# Values estimated by a neural network for materials that may not exist

Formula  Space group  Theory  ħω_p (intraband, unscreened) [eV]
orthorhombic RuCuZn3  Cmcm  ML-r²SCAN  4.41
SrCaAg11Ge2Au11  P4mm  ML-r²SCAN  5.02
trigonal Ga7Ni2  P-31m  ML-r²SCAN  6.71
trigonal Nb2Se3S  P3m1  ML-r2SCAN+rVV10  1.62
monoclinic NiRh2S2  C2/m  ML-r²SCAN  2.57
tetragonal YRu2RhB  P4/mmm  ML-r²SCAN  4.62
rhombohedral Ni4PtPd2  R-3m  ML-r²SCAN  6.15
Ca3S8Bi3  C2/m  ML-r²SCAN  1.67
rhombohedral Ca3Ti3Pd2Rh  R3m  ML-r²SCAN  2.25
tetragonal Cr6TiFe  P4/mmm  ML-r²SCAN  2.50
trigonal Hf2Mg6MoPd9  P3m1  ML-r²SCAN  3.73
tetragonal Ge2NbNi  P4/mmm  ML-r²SCAN  3.76
hexagonal Ba9Al3Co10Cu2  P-6m2  ML-r²SCAN  1.87
Sc4SiAl5  C2/m  ML-r²SCAN  3.19
La2CoCuGa  P4/mmm  ML-r²SCAN  3.55
tetragonal GaMgBPt  P4mm  ML-r²SCAN  5.97